# Output of a DFT surrogate for real and hypothetical materials

Within ML-HSE06 + SOC, Al0.8125Ga0.1875As/AlAs0.25P0.75 on AlAs0.25P0.75(001) (remark: this method failed a lab check) is found to have a valence band lineup (Al₀.₈₁₂₅Ga₀.₁₈₇₅As measured from AlAs₀.₂₅P₀.₇₅) of 0.60 eV.

Within ML-r²SCAN+rVV10, the (102) surface of Li2SrSiO4 [I-42m] is found to have a valence band maximum below the vacuum level of 5.09 eV.

Sr2MnTiO6 [Fm-3m] was studied in ML-r²SCAN+U and HSE06, where its static ε_r equals 55.4.

manganese in tantalum at 650 K was studied in ML-r2SCAN, where its Gibbs energy of GB segregation equals -0.70 eV.

Within ML-r2SCAN, SrPd2In2 [P4/nmm] is found to have an intraband plasma frequency of 4.82 eV.

Within ML-r²SCAN+rVV10, the interface between Mg(0001) and Zr-terminated SrZrO₃(101) (remark: this method failed a lab check) is found to have a work of interfacial separation per unit area of 0.89 J/m2.

Mg₂IrSbO₆ [P1̄] was studied in ML-r²SCAN+U, where its m_h* equals 3.6 m_e.

Within ML-r²SCAN+rVV10 with HSE06 band edges, HoTl(110) on YPtSb(110) (remark: this method failed a lab check; 4f levels left out) is found to have a Schottky barrier Φ_n of 0.63 eV.

Within ML-DD-RSH-CAM, N on the O site in YCuOSe [P4/nmm] (remark: further charges may be stable) is found to have a (0/1−) CTL above the VBM of 0.19 eV.

GaGeH₃CO₃ [R3m] was studied in ML-HSE06, where its electronic part of the relative permittivity (ε_el) equals 2.73.

Within an ML model of a dielectric-dependent hybrid + SOC, the junction between KNbO₃ and LaLuO₃ (substrate: Sr₀.₅Ca₀.₅HfO₃(001)) (remark: this method failed a lab check) is found to have a valence band lineup (KNbO₃ measured from LaLuO₃) of -0.15 eV.

Within ML-r2SCAN, a Be₃Sb/a-HfO₂ stack (remark: a learned potential made the glass; this method failed a lab check) is found to have an effective metal work function of 3.43 eV.

Within ML-r²SCAN+rVV10, bilayer MnF₄ (remark: this method failed a lab check) is found to have a separation work of 0.275 J/m2.

Cs(PO₃)₂ [C2/c] was studied in ML-r2SCAN, where its E_form equals -2.20 eV/atom.

Within ML-r2SCAN, La3CoPt [P-1] is found to have a predicted band gap E_g of 0.00 eV.

Within ML-r2SCAN, the (001) surface of In2AlI5 [C2/m] is found to have a surface energy of 0.05 J/m2.

an InW/a-HfO₂ stack was studied in ML-r2SCAN (remark: a learned potential made the glass; this method failed a lab check), where its effective metal work function equals 4.00 eV.

the junction between InAlP (In fraction 0.6875) and Al₀.₁₂₅Ga₀.₈₇₅As₀.₃₇₅Sb₀.₆₂₅ (substrate: GaSb(001)) was studied in ML-HSE06 + SOC (remark: this method failed a lab check), where its valence band lineup (In₀.₆₈₇₅Al₀.₃₁₂₅P measured from Al₀.₁₂₅Ga₀.₈₇₅As₀.₃₇₅Sb₀.₆₂₅) equals -0.73 eV.

Within ML-r2SCAN, Mg₂₈Sc₄Cu₇Si₈Te [R3m] is found to have an elastic shear modulus of 40.5 GPa.

Within ML-r2SCAN, a-SiO₂/(Eu,La)O_x/a-HfO₂ (Eu:La = 50:50 in the interlayer) (remark: a learned potential made the glass; this method failed a lab check; the HfO2 is largely crystalline) is found to have a change in threshold voltage of -0.547 V.

Pb₅Zr₃Sn₂O₁₅ [Cmm2] was studied in ML-r2SCAN, where its m_h* equals 1.00 m_e.

Within ML-r2SCAN, Tm₂NbSbO₈ [I4₁/amd] is found to have a static ε_r of 21.2.

MgNiSe2O2 [Pma2] was studied in ML-r2SCAN, where its elastic shear modulus equals 34.8 GPa.

TiNb₆In₂ [C2/m] was studied in ML-r2SCAN, where its elastic shear modulus equals 51 GPa.

CuGeTe2Se2 [R-3m] was studied in ML-r²SCAN+D4, where its E_form equals -0.07 eV/atom.

Within ML-r2SCAN, BaZnGe [P6₃/mmc] is found to have a ρ(300 K) of 80 μΩ·cm.

Within ML-r2SCAN, amorphous Al–Zr–Hf–O–N (25.7 at.% Al, 10.8 at.% Zr, 3.6 at.% Hf, 44.9 at.% O and 15 at.% N) (remark: a learned potential made the glass) is found to have a low-frequency dielectric constant of 14.8.

Sr6LaSc3H24 [Cc] (at 300 K) was studied in ML-r2SCAN, where its κ_L (isotopically pure) equals 3.12 W/(m K).

Within ML-r2SCAN, the (112̄0) surface of YbAl₄CrRe [P6̄m2] is found to have a surface energy of 1.57 J/m2.

Within ML-HSE06, MgMo₆P₄ [P4/mmm] is found to have a predicted band gap E_g of 0.00 eV.

Within ML-r²SCAN+rVV10 with HSE06 band edges, a Ta(110) contact to ML SnS₂ (remark: this method failed a lab check) is found to have a Schottky barrier Φ_n of 1.09 eV.

The (230) surface of MgAl₂SiN₄ [Pmn2₁] was studied in ML-r2SCAN, where its surface energy equals 2.26 J/m2.